None of the values below was calculated or measured; each is a machine-learned estimate of what the named method would yield. Some random noise has been added.

The ML-predicted HSE06 binding energy (neutral pair relative to its separate neutral parts, positive if bound) for a single Na interstitial as a nearest neighbour of one Hf atom in an interstitial position in diamond is about 5.2 eV.
Note that the ML-predicted r2SCAN relaxed work of separation (cost per unit area of detaching the film, with the impurity on the more favourable face) for the In(101)/rock salt-type LiF(110) junction incorporating 8.2 atoms of B per square nanometre (remark: not checked against measurements) is 0.6 J/m2.
The table lists the ML-predicted r2SCAN film-substrate work of separation (including relaxation, with the impurity remaining on the surface where it is more stable) for polar orthorhombic hafnia-type HfO2(210) coated with Tl(0001), with P at an areal density of 13.1 nm^-2 at the boundary (remark: not checked against measurements) as 0.5 J/m².
For the HfB2/Si(001) heterointerface hosting a substitutional Sb atom (remark: an idealized interface), the dopant segregation energy (positive if the dopant prefers the semiconductor interior to every interface site) expected from ML-predicted r2SCAN is -1.2 eV.
For the relaxed separation work of the Au(001)/rock salt-type VC(001) boundary decorated with Cl at a dose of 7.4e14 cm^-2 (remark: not checked against measurements), ML-predicted r2SCAN yields 0.6 J/m².
For a monovacancy with two N and two In substituted in its first shell in Ge, the ML-predicted HSE06 vacancy-dopant cluster binding energy (amount by which the neutral cluster lies below all its isolated neutral parts) is 4.8 eV.
Within ML-predicted r2SCAN, the interfacial work of separation (both surfaces relaxed, impurity retained by the one that binds it more strongly) for the Ru(0001)/Si-ended X1 oxyorthosilicate-type La2SiO5(010) interface with O at 1.6 atoms per nm² (remark: not checked against measurements) comes to 0.63 J/m2.
If ML-predicted r2SCAN+rVV10 is used for V-ended V3Si(001) (A15 structure) covered first with 2.8e14 atoms/cm² of O and then with Mg(0001) (remark: this method has passed no lab check, and failed one on pairs that react), the resulting relaxed adhesion energy (work per area to split the interface, minimized over which surface keeps the impurity) is about 1.59 J/m2.
Here the relaxed film-substrate work of separation for Ru(0001)/SrF2(110) (fluorite structure) with 0.53 ML of Si between film and substrate (remark: not checked against measurements) is given by ML-predicted r2SCAN as about 0.2 J/m2.
